Task: estimate the ML-HSE06 result for Sc3O3(AsO4) [No. 12].
Answer: predicted band gap 5.85 eV

Q: What does ML-G0W0 with spin-orbit coupling give for C9H10N2S [No. 173]?
A: The predicted band gap is 5.19 eV.

Q: What does an ML model of the study of a defect (r2SCAN+rVV10, against HSE06's band edges) give for Ge replacing P (GeP) in Al2BiP [No. 122] (remark: further charges may be stable)?
A: The defect's formation energy in mid-gap, under the growth that favours it is 0.42 eV.

Q: What does ML-r2SCAN give for Zr2PtGa10 [No. 139]?
A: The predicted band gap is 0.00 eV.

Task: estimate the ML-r2SCAN result for a-SiC0.515 (2.223 g/cm3) (remark: a learned potential made the glass).
Answer: static dielectric constant 15.2

Q: What does ML-r2SCAN on a learned potential's paths give for Pd migration by the vacancy mechanism in TiRhPdAu [Pmmm] (path: the easiest)?
A: The migration barrier is 1.71 eV.

Q: What does ML-r2SCAN give for K3SrSi8 [No. 191]?
A: The phonon-limited resistivity at 300 K is 30.2 μΩ cm.

Q: What does ML-r2SCAN+rVV10 give for Y6InRh(010) surface [No. 15]?
A: The surface energy is 1.18 J/m².

Q: What does ML-r2SCAN+rVV10 give for the cubic ThTe(111)/rhombohedral Ca2PI(0001) interface, fit 2 (remark: this method failed a lab check)?
A: The work of separation is 0.56 J/m².

Q: What does ML-r2SCAN give for amorphous W86Zn14 (remark: a learned potential made the glass)?
A: The formation energy is 0.44 eV/atom.

Task: estimate the ML-r2SCAN+rVV10 result for Na2MgS2 [No. 72].
Answer: formation energy -1.42 eV per atom

Q: What does ML-r2SCAN+rVV10 give for the monoclinic CuNbO3(021)/rhombohedral MoS2(0001) interface (remark: this method failed a lab check)?
A: The work of separation is 0.35 J/m².

Q: What does ML-r2SCAN give for amorphous SiO2/HfO2 with an oxide layer of 50% Dy and 50% Ti (remark: a learned potential made the glass; this method failed a lab check; the HfO2 is largely crystalline)?
A: The threshold shift is -0.193 V.

Q: What does ML-r2SCAN with HSE06 band edges give for a Ca-site vacancy (VCa) in Ca3TiSi2O9 [No. 14] (in the growth limit that most favours this defect) (remark: further charges may be stable)?
A: The formation energy with Fermi level in mid gap is 1.73 eV.

Q: What does ML-r2SCAN give for the (010) surface of GaHf2O4 [P-1]?
A: The work function is 3.97 eV.

Q: What does ML-r2SCAN give for Pd3Si [No. 187]?
A: The phonon-limited resistivity at 300 K is 13.3 μΩ cm.